Estimates, from a fitted model

Columns: ML-estimated Young's modulus [GPa]; ML-estimated coefficient of thermal expansion [ppm/°C]
GaCd3N 87 16.1
Ti0.4Re0.6C 533 5.8
Cs2PtN2 31.0 24.6
Ba2GaNbO6 220 9.6
C3Cr2Pr1.2Tb0.8 164 8.9
V2Nb 108 7.3
titanium trihydride 136 15.0
Mn4CuH4O4 96 12.6
Cr2GeS4N4 (P-1) 56 12.7
Cr2Al0.96Mn0.04C 251 11.6
BaPdSi2.92B0.08 121 13.3
N4SiTa4Ti 396 8.0
Cs2GdAlF8 58 17.8
Be13Fe 279 11.3
Mg3Ga (Fm-3m) 58 23.9
YbP2Pd4 117 12.8